Provenance: each value below was estimated by a machine-learned model emulating the named method, and none was calculated or measured. Some random noise has been added.

The table lists the estimated HSE06 pairwise binding energy for the As_Ge substitutional defect and N at an interstitial site side by side in germanium (remark: all defects neutral) as 1.4 eV.
Density functional theory with estimated HSE06 puts the pair stabilization energy (energy saved by combining two neutral defects into a neutral complex) for a pair of adjacent defects in SiGe comprising P at a site normally held by Si and one F atom in an interstitial position at 1.1 eV.
As for the Na_i defect added to a vacancy decorated with four Te on adjacent substitutional sites in silicon, the trapping energy (energy released when the neutral cluster binds one more neutral interstitial) with estimated HSE06 comes out at 1.04 eV.
For reference, the estimated HSE06 binding energy (separated minus paired, all defects neutral) for the centre in SiGe, ordered as zinc blende (the real alloy is random) resulting from the capture of Nb at an interstitial site by the Si vacancy is 2.48 eV.
Note that the estimated HSE06 total binding energy (energy released on assembling the neutral cluster from isolated neutral defects) for a monovacancy with one Ge and two Zn substituted in its first shell in silicon is about 4.2 eV.
The value we adopt for the estimated HSE06 total binding energy (neutral cluster relative to all its separate neutral parts, positive if bound) of a cluster of two C and one Sn substituted next to a vacancy in germanium is about 1.0 eV.
Based on estimated HSE06, the binding energy (drop in energy from two distant neutral defects to one neutral pair) for the vanadium interstitial adjacent to Ti at an interstitial site in Ge is estimated at about 1.5 eV.
Checked the estimated HSE06 neutral binding energy (referenced to the two isolated neutral defects, positive if pairing is favoured) for an extra H atom between lattice sites in the first coordination shell of substitutional Br on the Ge site in germanium and got 2.11 eV.
Evaluating the association energy (energy released on pairing, with all species neutral) for the nearest-neighbour pair of Na substituting for Si and Na occupying one Ge site in SiGe (F-43m) with estimated HSE06 gives 2.3 eV.
For substitutional Na on the Si site in the first coordination shell of the Fe interstitial in Si (Fd-3m), the binding energy (energy released when two neutral defects form a neutral pair) at the estimated HSE06 level of theory is 2.3 eV.
For an interstitial Cl atom bound to a single Mg3V defect in germanium, the estimated HSE06 trapping energy (energy released when the neutral cluster binds one more neutral interstitial) is 4.21 eV.
